Machine-learning estimates, not calculations

| compound | functional | remark | work of separation [J/m²] |
|---|---|---|---|
| β-Co(111)/orthorhombic ScGe2(001) interface | surrogate r²SCAN+rVV10 | - | 3.2 |
| cubic TiN(100)/triclinic CaGe2O5(100) interface | surrogate r²SCAN+rVV10 | this method failed a lab check: work of separation | 0.9 |
| WC-type ZrTe(10-11)/orthorhombic HfSi(210) interface | surrogate r²SCAN+rVV10 | - | 2.3 |
| orthorhombic RuB2(110)/C15 PrPt2(110) interface | surrogate r²SCAN+rVV10 | - | 3.5 |